These calculated values have been blurred a little, so none is exact.

Modelling a carbon–vacancy defect pair (C_{Al}–V_{O}) in alpha-aluminium oxide (R-3c, rhombohedral) (remark: C_Al–v_O can rearrange into a lower defect) with approximate HSE, one finds that the binding energy of the complex (> 0 is attractive) for neutral defects is about 2.24 eV.
For a SiO2(10-10) [P3221]/AlGaN2(100) [Pmc21] [wurtzite (11-20)] stack, approximate r2SCAN+rVV10 with HSE06 band edges gives the conduction band offset ΔEc (positive if lower in AlGaN2) as about 0.8 eV.
Approximate HSE predicts the migration barrier for 3D diffusion for bromine hopping between interstitial positions in wurtzite gallium(III) nitride (P63mc, hexagonal, q=-1) to be about 1.22 eV.
What does approximate HSE give for the metastable triple acceptor level (2−/3−) below Ec of a nitrogen–nitrogen defect pair (N_{i}–N_{i}) in monoclinic hafnium dioxide? 1.34 eV.
At the approximate HSE level, the migration barrier for 3D diffusion for nickel hopping between interstitial positions in garnet Y3Al5O12 (Ia-3d, cubic, q=0) is about 0.4 eV.
Our approximate r²SCAN estimate of the energy to move the impurity from the main interface site to the Ga site in the fourth atomic layer of In0.5Ga0.5As for substitutional Sn on the Al, Ga or In site at the In0.5Al0.5As/In0.5Ga0.5As(001) heterointerface (1.44·10¹⁴ at./cm²) is 0.01 eV.
For Mo migration by the interstitial mechanism in Ge (Fd-3m, diamond-cubic, charge +1, unpaired electrons: 1) (remark: The search reached its limit of time before it had tried every likely hop, so a lower path is likelier than usual; The program warned of excitonic_instability at the lowest form or on the highest hop, so an electronic state may not be the lowest; If the spin changes on the way, to 3 unpaired electrons, the barrier in r2SCAN could be as low as 0.68 eV; If the spin changes on the way, to 5 unpaired electrons, the barrier in r2SCAN in the smaller cell could be as low as 0.83 eV), we find the approximate HSE migration barrier for 3D diffusion to be 0.54 eV.
With approximate r2SCAN+rVV10 with HSE06 band edges, the valence band offset ΔEv (positive if lower in Cu2CdGeSe4) for Fd-3m Ge(100) on I-42m Cu2CdGeSe4(001) is 0.97 eV.
What does approximate r²SCAN give for the double donor level (2+/+) above Ev of a tungsten-on-hafnium substitution (W_{Hf}) in hafnium dioxide (Pca21, orthorhombic)? about 2.3 eV.
With exchange and correlation described by approximate r²SCAN, the migration barrier for 3D diffusion for diffusion of the Ru_{Cu}-V_{Cu} complex in fcc copper (Fm-3m, cubic) is 1.1 eV.
As for a LaOCl/YOI heterobilayer (remark: this method failed a lab check: barrier for holes), the valence band offset ΔEv (positive if lower in LaOCl) with approximate r2SCAN+rVV10 with HSE06 band edges comes out at about 1.09 eV.
Approximate r2SCAN (VASP, relaxed) | B substituting for Si in plane 3 (site 1, 4 Si neighbors) at the a-Ti0.50Si0.50/Si interface, sample 26 | change in electron Schottky barrier height | about 0.35 eV
In the case of the O-doped Mo Σ3(112) grain boundary (interstitial site 1), the GB segregation energy E_seg per defect from approximate LDA (VASP, on a learned potential's structure, mesh ang: 32) is -1.76 eV.
The approximate PBE0 number for the binding energy of the complex (> 0 is attractive) for F_{O}⁺ + S_{O}⁰ → (F_{O}-S_{O})⁺ of a fluorine–sulfur defect pair (F_{O}–S_{O}) in monoclinic gallia is about -0.78 eV.
